Predictions of a model fitted to DFT for real and hypothetical materials (not first-principles results).

ML-r2SCAN+U+rVV10 run on RbTl₃GeCl₆ (R-3c) finished: mass-specific isochoric heat capacity at 298 K = 0.27 J g⁻¹ K⁻¹